| compound | space group | system | method | surface formation energy [J m-2] |
|---|---|---|---|---|
| (0001) KNiVO4 surface | R-3 | - | ML-r²SCAN+U | 0.3 |
| (10-10) K2Sr14Ge3Te9 surface | R3 | - | ML-r²SCAN+rVV10 | 0.6 |
| (331) Heusler Au2MnAl surface | - | - | ML-DFT (PBEsol) | 1.3 |
| Mn3AlAs3 | P42/mnm | (001) surface | ML-r²SCAN+rVV10 | 0.8 |
| (010) Hf2BAsO8 surface | C2 | - | ML-DFT (r2SCAN) | 1.0 |
| (10-14) BaPb3O4 surface | R3m | - | ML-DFT (r2SCAN) | 0.3 |
| (130) VPdB surface | Cmcm | - | ML-DFT (r2SCAN) | 2.4 |
| (10-13) Th3Sc2Ni9Pb2 surface | P6mm | - | ML-DFT (r2SCAN) | 1.4 |
| (11-20) Mg2Cd9Te4SeS6 surface | R-3m | - | ML-DFT (r2SCAN) | 0.3 |
| (001) Ba7Ca2Sc2AsPt surface | Amm2 | - | ML-DFT (r2SCAN) | 0.3 |
| (101) LiPt2Al surface | I4/mmm | - | ML-DFT (r2SCAN) | 1.7 |
| BeZnO2 | Pnma | (011) surface | ML-DFT (r2SCAN) | 1.1 |